Estimated by a model fitted to DFT

crystal, method, remark, work of separation [J/m²]
YPt2(100) on top of Pa(110), estimated r²SCAN+rVV10, -, 4.1
TaNi2(001) on top of Cd(10-10), estimated r²SCAN+rVV10, -, 3.13
BaSrTi2O6(110) [perovskite (100)] on top of CoAl2O4(100), estimated r²SCAN+rVV10, -, 2.31
LaZn5(0001) on top of cubic ZnS(110), estimated r²SCAN+rVV10, this method failed a lab check: work of separation, 1.05
NiSb(10-10) on top of VIr3(110), estimated r²SCAN+rVV10, -, 2.85
Ni3Sn4(001) on top of NaYS2(10-14), estimated r²SCAN+rVV10, this method failed a lab check: work of separation, 0.73
InTe(111) on top of Ag(111), estimated r²SCAN+rVV10, -, 1.3
Ti5Se4(110) on top of K2PtCl4(001), estimated r²SCAN+rVV10, this method failed a lab check: work of separation, 0.6
Cs(110) on top of rhombohedral CuAlO2(01-12), estimated r²SCAN+rVV10, this method failed a lab check: work of separation, 0.57
NbRu(101) on top of PdCoO2(0001), estimated r²SCAN+rVV10, -, 5.62
LuPd(100) on top of rhombohedral LaAlO3(01-12), estimated r²SCAN+rVV10, this method failed a lab check: work of separation, 1.67
Pt(111) on top of Sb2Te(0001), estimated r²SCAN+rVV10, -, 2.15
ThGe(100) on top of Nb5Se4(110), estimated r²SCAN+rVV10, -, 1.29
PdSb2(111) on top of AgI(111)B, estimated r²SCAN+rVV10, this method failed a lab check: work of separation, 1.16
Ta(110) on top of GaSb(110), estimated r²SCAN+rVV10, this method failed a lab check: work of separation, 2.54
cubic CuI(110) on top of FeSe2(010), estimated r²SCAN+rVV10, -, 0.38